| Formula | Symmetry | Theory | Specific isochoric heat capacity c_v at T = 298 K [kJ/(kg K)] |
|---|---|---|---|
| potassium cadmium gold sulfide (K2CdAu4S4) | Ibam, No. 72 | ML-r2SCAN | 0.233 |